Rough figures, taken from calculations and perturbed at random

Crystal; System; Method; Energy released by the reaction Si_Hf(-1) + v_O(0) → Si_Hf–v_O(-1) [eV]
monoclinic HfO2; Si on Hf's site next to a vacancy of O; approximate HSE06; 1.17